{"formula": "a-Co55Cu34Ta11", "xc": "ML-DFT-r2SCAN", "remark": "a learned potential made the glass", "density [g/cm³]": 10.36}
{"formula": "TlH2I3O9", "sg": "P1", "xc": "ML-DFT-r2SCAN", "mean electron effective mass [m_e]": 1.70}
{"formula": "LuNbO3", "sg": "P21", "xc": "ML-DFT-r2SCAN", "estimated band gap [eV]": 1.70}
{"formula": "Ta4PaLi3O14", "sg": "Pnma, No. 62", "xc": "ML-r²SCAN+U", "bulk modulus [GPa]": 151}
{"formula": "CuAl2-type W2B (101) with a Cd (0001) overlayer", "xc": "ML-r²SCAN+rVV10", "remark": "this method failed a lab check", "work of separation [J/m²]": 2.57}
{"formula": "hexagonal Sr (10-11)/rhombohedral KLaTe2 (10-14)", "xc": "ML-r²SCAN+rVV10", "remark": "this method failed a lab check", "work of separation [J/m²]": 0.67}
{"formula": "In0.9375Ga0.0625As/In0.375Al0.625As0.6875P0.3125 on AlAs0.625P0.375(001)", "xc": "ML-HSE06 + spin-orbit coupling", "remark": "this method failed a lab check", "electron barrier from the first layer into the second [eV]": 0.72}
{"formula": "ScSn3N5", "sg": "Cm, No. 8", "xc": "ML-DFT-r2SCAN", "estimated band gap [eV]": 1.27}